BaZrTeO6 in P-31c was studied in ML-r²SCAN, where its ε_ionic equals 8.3.

Within ML-r²SCAN, Sr6Mg3Au2C4O20 in P3m1 is found to have an ε_ionic of 8.5.

ordered In0.5Al0.5BO3 in R-3, No. 148 was studied in ML-r²SCAN, where its ε_ionic equals 5.4.

Within ML-r2SCAN and HSE06, BaFe2OS2 in Pmmn is found to have an ε_ionic of 6.5.

Within ML-r²SCAN, CuBe2GaSe4 in I-42m is found to have an ε_ionic of 2.16.

K2SrGaSnF11 in P42/mnm, No. 136 was studied in ML-r²SCAN, where its ε_ionic equals 4.12.

Within ML-r2SCAN and r2SCAN+rVV10, Ba2Sr4Zn3Sb3As3 in P21/m, No. 11 is found to have an ε_ionic of 8.4.

ScBO2Te in Cmc21, No. 36 was studied in ML-r²SCAN, where its ε_ionic equals 5.6.

Dy4Zr3O12 in P-1, No. 2 was studied in ML-r²SCAN, where its ε_ionic equals 14.0.

Cu2ScCrO4 in P-3m1, No. 164 was studied in ML-r²SCAN, where its ε_ionic equals 4.52.

Within ML-r2SCAN and r2SCAN+rVV10, Ag3In2GaS6 in C2, No. 5 is found to have an ε_ionic of 2.93.

CaGa2Te4 in I-4, No. 82 was studied in ML-r2SCAN and r2SCAN+rVV10, where its ε_ionic equals 4.6.

CaMn(GeO3)2 in P21212 was studied in ML-r2SCAN+U and HSE06, where its ε_ionic equals 6.8.

Within ML-r2SCAN and r2SCAN+rVV10, Li3NbTe2Se2 in Cmm2 is found to have an ε_ionic of 0.96.

Ba13Ge2P18S5N38 in C2/c, No. 15 was studied in ML-r²SCAN, where its ε_ionic equals 7.8.

Within ML-r²SCAN, Hf(AsO4)F in C2/c is found to have an ε_ionic of 7.2.